Calculated results with some random noise added

Crystal & Space group & Case & Functional & Remark & Result \\
\hline
α-Al2O3 & R-3c & La on Al's site next to a vacancy of O & approximate DFT-HSE06 & - & trap level E$_{t}$ − E$_{v}$ (2+/1+) 4.11 eV \\
baddeleyite-type hafnium(IV) oxide & - & defect pair of a lutetium dopant on a hafnium site and a sulfur dopant on an oxygen site & approximate DFT-HSE06 & a level of Lu_Hf–S_O may be missing & binding energy E$_{b}$ (positive = bound) for (Lu$_\text{Hf}$–S$_\text{O}$)$^{1-}$ from Lu$_\text{Hf}^{1-}$ + S$_\text{O}^{0}$ -0.07 eV \\